Estimated by a model fitted to DFT

orthorhombic Co$_2$Si (001) with a tetragonal TiAl (101) overlayer | ML-predicted r²SCAN+rVV10 | separation work 4.23 J/m²
Fm-3m ErAs(100) on R-3m NaYS2(0001) | ML-predicted r²SCAN+rVV10 (remark: this method failed a lab check: work of separation) | separation work 0.41 J/m²
Zr-terminated ZrB$_2$ (0001) (aluminium diboride type)/Pb (001) interface | ML-predicted r²SCAN+rVV10 (remark: this method has passed no lab check, and failed one on pairs that react) | ideal work of separation (W$_{sep}$) 2.48 J/m²
N-terminated TaN (11$\bar{2}$1) (ε-TaN structure)/Y (0001) interface | ML-predicted r²SCAN+rVV10 (remark: this method has passed no lab check, and failed one on pairs that react) | ideal work of separation (W$_{sep}$) 3.8 J/m²
Pm-3m YPd3(110) on Pm-3m KMgF3(100) | ML-predicted r²SCAN+rVV10 (remark: this method failed a lab check: work of separation) | separation work 1 J/m²
cubic PrHg (110) with a tetragonal NbGa$_3$ (112) overlayer | ML-predicted r²SCAN+rVV10 | separation work 2.17 J/m²
P213 PtAl(100) on Fddd RuAl2(111) | ML-predicted r²SCAN+rVV10 (remark: this method failed a lab check: work of separation) | separation work 2.81 J/m²
cubic Ag (111) with a cubic ErMg (110) overlayer | ML-predicted r²SCAN+rVV10 | separation work 2.3 J/m²
orthorhombic LaYO$_3$ (100) with a cubic K$_2$S (110) overlayer | ML-predicted r²SCAN+rVV10 | separation work 0.68 J/m²
Pm-3m TlCl(110) on R-3m KSmS2(10-14) | ML-predicted r²SCAN+rVV10 | separation work 0.49 J/m²
Cmcm TaB(010) on Pnma SrSnO3(001) | ML-predicted r²SCAN+rVV10 (remark: this method failed a lab check: work of separation) | separation work 3.72 J/m²
P6/mmm ScB2(11-20) on I-4 InPS4(100) | ML-predicted r²SCAN+rVV10 (remark: this method failed a lab check: work of separation) | separation work 2.05 J/m²
cubic ScF$_3$ (100) with a tetragonal W$_2$B (001) overlayer | ML-predicted r²SCAN+rVV10 (remark: this method failed a lab check: work of separation) | separation work 0.95 J/m²
P6/mmm HfB2(10-11) on R-3m Bi2Se3(0001) | ML-predicted r²SCAN+rVV10 (remark: this method failed a lab check: work of separation) | separation work 1.14 J/m²
orthorhombic W$_2$C (101) with a hexagonal Ti$_2$InN (10$\bar{1}$0) overlayer | ML-predicted r²SCAN+rVV10 | separation work 2.57 J/m²
Im-3m W(110) on P6222 NbGe2(10-10) | ML-predicted r²SCAN+rVV10 | separation work 3.73 J/m²